C₃La₂O₉ [I2₁3], O-site vacancy by ML-DD-RSH-CAM (remark: further charges may be stable) -> transition level above valence band (+1/0) 5.21 eV
ordered Hg₀.₅Cd₀.₅Te [Pmn2₁], interstitial H atom by ML-r²SCAN+rVV10 with HSE06 band edges (remark: further charges may be stable) -> transition level above valence band (+1/0) 0.68 eV
Ba₂Na₃Se₆U [C2/m], Ba-site vacancy by ML-hybrid DFT (HSE06) (remark: further charges may be stable) -> transition level above valence band (+1/0) 0.55 eV
Cr₄K₅Na₃O₁₆ [P1], Na self-interstitial by ML-r²SCAN with HSE06 band edges (remark: further charges may be stable) -> transition level above valence band (+1/0) 3.24 eV
AlAs₂Sc [I4̄2d], As-site vacancy by ML-r²SCAN with HSE06 band edges (remark: further charges may be stable) -> transition level above valence band (+1/0) 1.15 eV
Ta2Pd3Se8 [Pbam], Mn on Pd's site by ML-r²SCAN with HSE06 band edges (remark: further charges may be stable) -> transition level above valence band (+1/0) 0.47 eV
La₂MoO₆ [I4₁/acd], interstitial H atom by ML-r²SCAN with HSE06 band edges (remark: further charges may be stable) -> transition level above valence band (+1/0) 3.02 eV
molybdenum(IV) telluride [P6₃/mmc], Sb replacing Te by ML-r²SCAN+rVV10 with HSE06 band edges (remark: further charges may be stable) -> transition level above valence band (+1/0) 0.06 eV
silicon monophosphide [P4₂/m], P-site vacancy by ML-hybrid DFT (HSE06) (remark: further charges may be stable) -> transition level above valence band (+1/0) 0.56 eV
orthorhombic MnS₄Sb₂, O replacing Sb by ML-hybrid DFT (HSE06) (remark: further charges may be stable) -> transition level above valence band (+1/0) 0.43 eV
BaGa₂O₇Sb₂ [R32], O-site vacancy by ML-DD-RSH-CAM (remark: further charges may be stable) -> transition level above valence band (+1/0) 2.56 eV
ordered Cd₀.₈Zn₀.₂S [R3m], Al replacing Zn by ML-hybrid DFT (HSE06) (remark: further charges may be stable) -> transition level above valence band (+1/0) 2.17 eV